Estimates for ideal, clean interfaces

Pm-3m LaZn(110) on Pnma LaGaO3(100) was studied in ML-estimated r2SCAN+rVV10 (remark: this method failed a lab check: work of separation), where its ideal work of separation (W_sep) equals 2.3 J/m2.
a cubic YMg(110)/cubic HfN(100) junction was studied in ML-estimated r2SCAN+rVV10, where its ideal work of separation (W_sep) equals 2.3 J/m2.
Within ML-estimated r2SCAN+rVV10, a H-phase Ti2AlN(0001)/hexagonal YB2(10-11) junction is found to have an ideal work of separation (W_sep) of 3.45 J/m2.
Within ML-estimated r2SCAN+rVV10, a CsCl-type TiRe(110)/δ-TaNi3(010) junction is found to have an ideal work of separation (W_sep) of 5.25 J/m2.
a L12 VRh3(100)/trigonal ZrS2(0001) junction was studied in ML-estimated r2SCAN+rVV10 (remark: this method failed a lab check: work of separation), where its ideal work of separation (W_sep) equals 2 J/m2.
Within ML-estimated r2SCAN+rVV10, an orthorhombic CuTe(001)/monoclinic As2Te3(100) junction (remark: this method failed a lab check: work of separation) is found to have an ideal work of separation (W_sep) of 0.28 J/m2.
Within ML-estimated r2SCAN+rVV10, Fm-3m HfC(100) on Cmcm HfGe2(010) is found to have an ideal work of separation (W_sep) of 2.31 J/m2.
Fm-3m Pt(111) on P-3m1 MgAl2C2(0001) was studied in ML-estimated r2SCAN+rVV10 (remark: this method failed a lab check: work of separation), where its ideal work of separation (W_sep) equals 3.13 J/m2.
a cubic Cu3Au(100)/tetragonal Nb5Te4(110) junction was studied in ML-estimated r2SCAN+rVV10, where its ideal work of separation (W_sep) equals 1.65 J/m2.
an orthorhombic Ni2Si(101)/trigonal Sb2Te(0001) junction was studied in ML-estimated r2SCAN+rVV10, where its ideal work of separation (W_sep) equals 1.51 J/m2.
Within ML-estimated r2SCAN+rVV10, Pmn21 Ag3AsS4(010) on Pmn21 Cu2HgSiS4(010) is found to have an ideal work of separation (W_sep) of 0.71 J/m2.
Within ML-estimated r2SCAN+rVV10, a cubic Li2Se(110)/hexagonal NaO(10-10) junction is found to have an ideal work of separation (W_sep) of 1.26 J/m2.
Within ML-estimated r2SCAN+rVV10, Pnnm CrB4(001) on Fm-3m LaTe(100) is found to have an ideal work of separation (W_sep) of 1.9 J/m2.
Fm-3m LaS(100) on R-3m LaCuO2(01-12) was studied in ML-estimated r2SCAN+rVV10 (remark: this method failed a lab check: work of separation), where its ideal work of separation (W_sep) equals 0.93 J/m2.
a 413 MAX phase AlTi4N3(0001)/WC-type ZrTe(11-20) junction was studied in ML-estimated r2SCAN+rVV10, where its ideal work of separation (W_sep) equals 2.91 J/m2.
a body-centered cubic V(110)/cubic TiC(100) junction was studied in ML-estimated r2SCAN+rVV10, where its ideal work of separation (W_sep) equals 4.39 J/m2.
Fm-3m Co2FeAl(110) on Pm-3m YPd3(100) was studied in ML-estimated r2SCAN+rVV10, where its ideal work of separation (W_sep) equals 3.62 J/m2.
Within ML-estimated r2SCAN+rVV10, a cubic HoTl(111)/cubic antiperovskite Ca3PN(110) junction (remark: this method failed a lab check: work of separation) is found to have an ideal work of separation (W_sep) of 1.44 J/m2.
an inverse perovskite Ti3InN(100)/orthorhombic V3B4(110) junction was studied in ML-estimated r2SCAN+rVV10, where its ideal work of separation (W_sep) equals 4.76 J/m2.
a C49 ZrSi2(001)/cubic ZrB12(100) junction was studied in ML-estimated r2SCAN+rVV10, where its ideal work of separation (W_sep) equals 2.64 J/m2.
R-3m PtTe(0001) on P63/mmc Cd(0001) was studied in ML-estimated r2SCAN+rVV10, where its ideal work of separation (W_sep) equals 0.72 J/m2.
Within ML-estimated r2SCAN+rVV10, a chalcopyrite MgGeP2(001)/tetragonal Cu2S(101) junction is found to have an ideal work of separation (W_sep) of 0.92 J/m2.
Within ML-estimated r2SCAN+rVV10, a TiAl3-type NbGa3(001)/kesterite-type Cu2ZnSnS4(100) junction (remark: this method failed a lab check: work of separation) is found to have an ideal work of separation (W_sep) of 1.81 J/m2.
a B3 BeTe(100)/tetragonal ZnSnP2(100) junction was studied in ML-estimated r2SCAN+rVV10, where its ideal work of separation (W_sep) equals 1.28 J/m2.